These notes report only estimates from a machine-learned model of what the named methods would give, not calculations or measurements. Some random noise has been added.

Property: binding energy (positive if they attract) (between neutral defects); system: Ag at the Sr position complexed with Mo at the Ti position (AgSr–MoTi) in tetragonal SrTiO3; ML-estimated HSE06 hybrid DFT value: 1.2 eV.
Within the ML-estimated HSE06 hybrid DFT approximation, the complex binding energy (energy released on pairing) for neutral pair from neutral constituents for V_In-Ta_In in zinc blende indium monophosphide takes the value 1.43 eV.
The predicted segregation energy (minimum dopant energy over interface sites minus its energy within the semiconductor) for substitutional Bi on the Ge site at the interface of Pd (fcc) on Ge(100) (remark: an idealized interface), using ML-estimated r2SCAN meta-GGA, is -1.7 eV.
In the case of Sn(100) in contact with ZnAl2O4(001) across an interface containing 1 ML of N (remark: not checked against measurements), the relaxed separation work from ML-estimated r2SCAN meta-GGA is 0.2 J/m2.
We consider a nearest-neighbor In_Si–Na_Ge pair in zinc-blende SiGe (F-43m, ordered alloy structure), for which the ML-estimated HSE06 hybrid DFT complex binding energy (neutral pair from neutral constituents, isolated defects minus complex) is about 0.85 eV.
Using ML-estimated r2SCAN meta-GGA, we find that the relaxed work of separation (cost per unit area of detaching the film, with the impurity on the more favourable face) for the Ag(001)/Ta2B(101) boundary decorated with an amount of Zr equivalent to 0.81 ML (remark: not checked against measurements) is 2.3 J/m2.
Density functional theory with ML-estimated HSE06 hybrid DFT puts the complex binding energy for neutral defects (isolated defects minus complex) for the Ta(i)–N(S) center in zinc-blende ZnS at 4.0 eV.
Property: binding energy for neutral pair from neutral constituents (positive if bound); system: the Co–Ru complex (Co_Si–Ruᵢ) in zinc blende Si₀.₅Ge₀.₅ (F4̄3m, no. 216, an ordered alloy); ML-estimated HSE06 hybrid DFT value: about 1.8 eV.
Next is B-terminated VB2(0001) coated with Ir(111), with 13.0 atoms/nm² of C at the boundary (remark: not checked against measurements), where ML-estimated r2SCAN meta-GGA puts the relaxed adhesion energy (work per area to split the interface, minimized over which surface keeps the impurity) at about 2.6 J/m2.
When an interface between SnO2 and Si(100) containing one Sc atom in an interstitial position (remark: an idealized interface; a learned potential made the glass) is treated with ML-estimated r2SCAN meta-GGA, the bulk-to-interface transfer energy (dopant energy at the best interface site minus that in the semiconductor) is -5.1 eV.
When the complex formed by a rhenium substitutional on silicon and a zirconium substitutional on silicon (Re(Si)–Zr(Si)) in zinc blende Si0.5Ge0.5 (ordered alloy structure) is treated with ML-estimated HSE06 hybrid DFT, the pairing energy (neutral pair from neutral constituents, positive = bound) is about 0.8 eV.
With the ML-estimated r2SCAN meta-GGA functional, the work of adhesion (energy per area to part the interface into relaxed surfaces, leaving the impurity where the energy is lower) for Ag(111) on Ta-terminated tungsten carbide-type TaN(0001) with 0.71 ML of Cl between them (remark: not checked against measurements) works out to 0.1 J/m2.
